{"compound": "CsICl2 (11-20)/MgBr2 (0001) junction", "method": "ML-r2SCAN+rVV10", "remark": "this method failed a lab check", "work of separation (WoS) [J m⁻²]": 0.16}
{"compound": "zirconium vanadate", "space_group": "I4_1", "system": "Nb atom occupying a Zr lattice site (Nb(Zr))", "method": "ML-r2SCAN with HSE06 band edges", "remark": "further charges may be stable", "(0/+1) level relative to the valence band maximum [eV]": 3.27}
{"compound": "YScPbS5", "space_group": "P-6", "system": "(20-21) surface", "method": "ML-r2SCAN", "surface energy per unit area [J m⁻²]": 0.41}
{"compound": "AuSb2Se", "space_group": "Pmmm", "method": "ML-r2SCAN", "formation energy from the elements [eV/atom]": -0.04}
{"compound": "amorphous Ga0.21Au0.15Si0.18Se0.46", "method": "ML-r2SCAN+D3", "remark": "a learned potential made the glass", "estimated E_g (without band tails) [eV]": 1.82}
{"compound": "Be8GaSn7Si16", "space_group": "I-4", "system": "(103) face", "method": "ML-r2SCAN", "surface energy per unit area [J m⁻²]": 1.18}
{"compound": "Ca2IrGa", "space_group": "R3m", "method": "ML-rev-vdW-DF2", "estimated E_gap [eV]": 0.00}
{"compound": "Zr2AgSn2", "space_group": "C2/m", "system": "(201) surface", "method": "ML-r2SCAN", "workfunction [eV]": 4.24}
{"compound": "Ag2CdGeTe2S2", "space_group": "C2", "system": "(20-1) face", "method": "ML-r2SCAN", "surface energy per unit area [J m⁻²]": 0.32}
{"compound": "YMgCu4", "space_group": "F-43m", "system": "(311) surface", "method": "ML-RPBE", "nitrogen adsorption energy calculated with the RPBE functional [eV]": -0.74}
{"compound": "Ba4PdP", "space_group": "C2/m", "method": "ML-r2SCAN+rVV10", "plasma frequency [eV]": 1.65}
{"compound": "AgNb on amorphous HfO2 with 7 O/nm² between them", "method": "ML-r2SCAN", "remark": "a learned potential made the glass; this method failed a lab check", "Φ_m,eff [eV]": 4.69}
{"compound": "amorphous Se82Mg18 oxide", "method": "ML-r2SCAN", "remark": "a learned potential made the glass", "formation energy [eV/atom]": -1.66}
{"compound": "β-(AlxIn1−x)2O3 (x = 0.75)/β-AlxIn1−xGaO3 (x = 0.75) interface, (−201) orientation, at the in-plane lattice constant of β-Al0.25In0.25Ga1.5O3", "method": "an ML model of a dielectric-dependent hybrid+SOC", "remark": "this method failed a lab check", "CBO (second layer relative to the first layer) [eV]": -0.51}
{"compound": "Sr3Ca9Sb3As9N28", "space_group": "P2/c", "method": "ML-r2SCAN", "electron effective mass m* [m0]": 0.71}
{"compound": "FeSi-type RhSi (001) with a TiN (001) overlayer", "method": "ML-r2SCAN+rVV10", "remark": "this method failed a lab check", "interfacial cleavage energy [J m⁻²]": 1.76}
{"compound": "LaPb3 (100) on HfS2 (0001)", "method": "ML-r2SCAN+rVV10 with HSE06 band edges", "remark": "this method failed a lab check", "E_c − E_F at the interface [eV]": 0.20}
{"compound": "HfV2O2F6", "space_group": "C2", "method": "ML-r2SCAN+U", "hole mass [m0]": 13.2}
{"compound": "amorphous Ti0.17As0.39Se0.44", "method": "ML-r2SCAN with HSE06's shift", "remark": "a learned potential made the glass; this method failed a lab check", "estimated E_Tauc [eV]": 1.37}
{"compound": "PtBe4Al", "space_group": "R-3m", "system": "(21-34) face", "method": "ML-r2SCAN", "surface energy per unit area [J m⁻²]": 1.82}
{"compound": "PtIrBr7", "space_group": "P2_1/c", "method": "ML-r2SCAN+rVV10", "formation energy from the elements [eV/atom]": -0.35}
{"compound": "amorphous Ga0.12Si0.05Sb0.28Se0.55", "method": "an ML model of a learned potential", "ρ_mass [g/cc]": 4.91}
{"compound": "TaTi10NbC10N2", "space_group": "Fm-3m", "method": "ML-PBEsol+SOC", "electrical resistivity at 300 K [μΩ-cm]": 17.6}
{"compound": "BaSnO3/LaAlO3 on AgNbO3(001)", "method": "an ML model of a dielectric-dependent hybrid+SOC", "remark": "this method failed a lab check", "VBO (first layer relative to the second layer) [eV]": -0.75}
{"compound": "Rb3(B12H12)I", "space_group": "R-3m", "system": "temperature: 300", "method": "ML-r2SCAN", "isotropic average of the lattice thermal conductivity tensor at 300 K without isotopic disorder (phonon Boltzmann equation, r2SCAN meta-GGA) [W/(m K)]": 0.78}
{"compound": "KBr (100)/ZrSi2 (001) junction", "method": "ML-r2SCAN+rVV10", "remark": "this method failed a lab check", "work of separation (WoS) [J m⁻²]": 0.38}
{"compound": "Pr2Y4TeO11", "space_group": "P2_12_12_1", "method": "ML-r2SCAN", "remark": "4f levels left out", "estimated E_gap [eV]": 3.16}
{"compound": "K4GdNp3O12", "space_group": "Im-3m", "method": "ML-r2SCAN", "electron effective mass m* [m0]": 3.7}
{"compound": "Sr8O7(O2)", "space_group": "C2/c", "method": "ML-r2SCAN", "static dielectric constant κ": 16.2}
{"compound": "Y2Cu4Ga3Al", "space_group": "P-4m2", "method": "ML-r2SCAN", "formation energy from the elements [eV/atom]": -0.48}
{"compound": "Al0.75Ga0.25As0.1875P0.5625Sb0.25/Ge interface, (001) orientation, at the in-plane lattice constant of GaAs", "method": "ML-HSE06+SOC", "remark": "this method failed a lab check", "CBO (second layer relative to the first layer) [eV]": 0.05}
{"compound": "amorphous Si0.19As0.1Se0.71", "method": "ML-r2SCAN+D3", "remark": "a learned potential made the glass", "formation energy [eV/atom]": -0.23}